| Compound | Space group | System | Functional | Work function [eV] |
|---|---|---|---|---|
| diplatinum silicide (Pt₂Si) | P4₂/mnm, #136 | (310) face | ML-DFT-r2SCAN | 5.19 |